{"formula": "hexagonal BiNi2As", "sg": "P63/mmc", "xc": "ML-r²SCAN", "reflectance (650 nm) [%]": 61.9}
{"formula": "tetragonal Pt8Mo5Ni45Al12", "sg": "P4/mmm", "xc": "ML-r²SCAN", "reflectance (650 nm) [%]": 66.2}
{"formula": "SrPd6In4", "sg": "P-42m", "xc": "ML-r²SCAN", "reflectance (650 nm) [%]": 63.9}
{"formula": "tetragonal Ni2Ru2CaB", "sg": "P4/mmm", "xc": "ML-r²SCAN", "reflectance (650 nm) [%]": 58.9}
{"formula": "monoclinic Bi4YLa2Sr", "sg": "P2/m", "xc": "ML-r²SCAN+rVV10", "reflectance (650 nm) [%]": 32.0}
{"formula": "cubic Nb6Hf3Nd2P5", "sg": "Fm-3m", "xc": "ML-r²SCAN", "reflectance (650 nm) [%]": 53.5}
{"formula": "trigonal AlHgP", "sg": "P-3m1", "xc": "ML-r²SCAN", "reflectance (650 nm) [%]": 45.3}
{"formula": "rhombohedral Pt14AlSc", "sg": "R-3m", "xc": "ML-r²SCAN", "reflectance (650 nm) [%]": 69.7}
{"formula": "monoclinic Sn2Pd3Ca2", "sg": "C2/m", "xc": "ML-r²SCAN", "reflectance (650 nm) [%]": 56.9}
{"formula": "monoclinic GaAu6AgSr2", "sg": "C2/m", "xc": "ML-r²SCAN", "reflectance (650 nm) [%]": 63.1}
{"formula": "HfAg9Sn5Rh14", "sg": "P6/mmm", "xc": "ML-r²SCAN", "reflectance (650 nm) [%]": 58.3}
{"formula": "hexagonal MgScY14", "sg": "P-6", "xc": "ML-r²SCAN", "reflectance (650 nm) [%]": 56.2}
{"formula": "orthorhombic MoTiSi2", "sg": "Pmc21", "xc": "ML-r²SCAN", "reflectance (650 nm) [%]": 51.4}
{"formula": "YGeP", "sg": "P-3m1", "xc": "ML-r²SCAN", "reflectance (650 nm) [%]": 42.9}
{"formula": "Ti2PC", "sg": "P63/mmc", "xc": "ML-r²SCAN", "reflectance (650 nm) [%]": 48.3}
{"formula": "monoclinic Y4LaP5", "sg": "C2/m", "xc": "ML-r²SCAN+rVV10", "reflectance (650 nm) [%]": 36.0}
{"formula": "monoclinic InAu3Ba", "sg": "C2/m", "xc": "ML-r²SCAN+rVV10", "reflectance (650 nm) [%]": 64.2}
{"formula": "monoclinic Tm26S33", "sg": "Cm", "xc": "ML-r²SCAN", "reflectance (650 nm) [%]": 23.4}
{"formula": "SnMoPO", "sg": "P4/nmm", "xc": "ML-r²SCAN", "reflectance (650 nm) [%]": 47.1}
{"formula": "Sr2Sc2Co4Sn5", "sg": "Pmma", "xc": "ML-r²SCAN", "reflectance (650 nm) [%]": 49.1}
{"formula": "LaPdAu2", "sg": "Cmcm", "xc": "ML-r²SCAN", "reflectance (650 nm) [%]": 50.5}
{"formula": "Pd12ZnBi3", "sg": "P4/mmm", "xc": "ML-r²SCAN", "reflectance (650 nm) [%]": 66.0}
{"formula": "BaPtGe2As", "sg": "I4mm", "xc": "ML-r²SCAN", "reflectance (650 nm) [%]": 50.3}
{"formula": "rhombohedral Pd2Ti2C", "sg": "R-3m", "xc": "ML-r²SCAN", "reflectance (650 nm) [%]": 53.2}
{"formula": "monoclinic In6SiTe3S2", "sg": "C2/m", "xc": "ML-r²SCAN", "reflectance (650 nm) [%]": 49.3}
{"formula": "Mg2RhAg5", "sg": "Pbam", "xc": "ML-r²SCAN", "reflectance (650 nm) [%]": 66.7}
{"formula": "orthorhombic AlCoNiTi", "sg": "Pmmm", "xc": "ML-r²SCAN", "reflectance (650 nm) [%]": 50.5}
{"formula": "trigonal Ir4NaSb12", "sg": "P31", "xc": "ML-r²SCAN", "reflectance (650 nm) [%]": 47.0}
{"formula": "Ho2NiGe6", "sg": "Amm2", "xc": "ML-r²SCAN", "reflectance (650 nm) [%]": 60.2}
{"formula": "monoclinic Al2Sr2Ge", "sg": "C2/m", "xc": "ML-r²SCAN", "reflectance (650 nm) [%]": 45.6}
{"formula": "orthorhombic In4CoLa", "sg": "Cmcm", "xc": "ML-r²SCAN", "reflectance (650 nm) [%]": 59.6}
{"formula": "monoclinic Zn11ZrMg", "sg": "C2/m", "xc": "ML-r²SCAN", "reflectance (650 nm) [%]": 59.2}